formula & symmetry & theory & bulk modulus B [GPa] \\
\hline
Sn$_7$Te$_7$Pd$_2$Se$_8$ & No. 189 & ML-r2SCAN+rVV10 & 29 \\
Rb$_{12}$NaMg$_3$Sn$_3$Ge$_2$Pt & No. 157 & ML-DFT-r2SCAN & 10 \\
CoAl3 & C2/m & ML-DFT-r2SCAN & 129 \\
Lu6Mn3Al8Si18 & Pmmn & ML-DFT-r2SCAN & 106 \\
La5Fe3Ga2 & I213 & ML-DFT-r2SCAN & 46 \\
HfCr$_2$ & No. 12 & ML-DFT-r2SCAN & 93 \\
Sb$_2$LiZn$_3$ & No. 123 & ML-DFT-r2SCAN & 52 \\
Ga$_2$Ni$_6$Ho$_3$ & No. 187 & ML-DFT-r2SCAN & 119 \\
KClO2 & P42/ncm & ML-r2SCAN+rVV10 & 23 \\
Sn$_3$S$_2$O & No. 15 & ML-r2SCAN+rVV10 & 28 \\
WBaRa$_2$O$_6$ & No. 225 & ML-DFT-r2SCAN & 108 \\
Ga$_3$AuY$_2$ & No. 26 & ML-DFT-r2SCAN & 86 \\
Sn$_5$Pd$_3$La$_2$ & No. 72 & ML-DFT-r2SCAN & 89 \\
Ag(NO$_3$)$_2$ (silver(II) nitrate) & No. 15 & ML-r2SCAN+rVV10 & 21 \\
Sc$_2$HgS$_4$ & No. 227 & ML-DFT-r2SCAN & 78 \\
Ni$_3$MgAg$_2$ & No. 123 & ML-DFT-r2SCAN & 126 \\